Estimates, from a fitted model

For each compound: ML-estimated electrical resistivity [μΩ-cm]; ML-estimated Debye characteristic temperature [K]; ML-estimated incompressibility [GPa]; ML-estimated melting point [K]; ML-estimated thermal conductivity [W/(m K)]
TbZn<sub>9</sub>Si<sub>4</sub> = 41, 380, 87, 1117, 19.3
Yb<sub>2</sub>Na<sub>2</sub>Pb = 66, 150, 22.7, 924, 2.49
Sc<sub>2</sub>Ge<sub>3</sub>Ir = 170, 330, 125, 1683, 4.63
Rh<sub>2</sub>NiB = 38, 380, 259, 1512, 23.1
LuRh3Ge2 = 50, 360, 175, 1930, 17.9
Zr4Si2O (Fd-3m) = 110, 390, 156, 2236, 8.1
Ca<sub>8</sub>Ge<sub>3</sub>S<sub>5</sub> = 66, 370, 53, 1638, 9.0
Ba0.85Ca0.15Fe2P2 (I4/mmm) = 120, 390, 77, 1633, 3.70
SrNiRh = 39, 260, 98, 1313, 21.0
Fe<sub>0.05</sub>Ni<sub>0.95</sub>B<sub>0.05</sub>Al<sub>2</sub> = 22, 540, 134, 1399, 38.3
Mg3DySi = 70, 390, 57, 1267, 4.37
scandium hexaboride = 31, 810, 174, 2430, 51
Te3.4Nb4.77Se0.6 = 210, 250, 89, 1774, 3.56
Dy<sub>0.1</sub>Tm<sub>0.9</sub> (P6<sub>3</sub>/mmc, #194) = 90, 190, 45.2, 1684, 9.3
NdIr3S4 = 160, 280, 151, 1873, 6.6
VNi<sub>0.6</sub>Ru<sub>0.4</sub>As = 390, 360, 170, 1430, 3.43
SmPd3Si = 79, 250, 122, 1566, 11.0
Pd2.33Au1.67 = 10, 230, 183, 1481, 77
Ca<sub>3</sub>N = 14, 270, 33.2, 1193, 59
Zr<sub>2</sub>RuC = 63, 380, 172, 2076, 18.2
Ni<sub>3</sub>Ge<sub>2</sub>S<sub>2</sub> = 50, 330, 94, 1000, 16.3
Co<sub>2</sub>TaIn = 47, 340, 187, 1765, 22.4
YNiAsO = 668, 310, 106, 1723, 4.09
NiB<sub>2</sub> = 25, 740, 241, 1679, 49.6
Ta<sub>0.48</sub>Mo<sub>0.52</sub> (Im-3m, #229) = 6.6, 330, 230, 2923, 122
Fe<sub>3</sub>O = 110, 330, 146, 1360, 9.9
Tb<sub>3</sub>FeRh<sub>3</sub>Ge<sub>2</sub> = 120, 270, 122, 1625, 4.51
EuNiSi<sub>3</sub> = 50, 400, 95, 1491, 19.8
RbAlGe = 170, 230, 29.7, 1051, 3.28
LaB<sub>2</sub>Ir<sub>2</sub>C = 49, 350, 222, 2200, 21.3
CeSn2As2 = 110, 230, 61, 1352, 6.5
Mo<sub>3</sub>C<sub>2</sub> (Pnma, #62) = 50, 620, 330, 2571, 23.7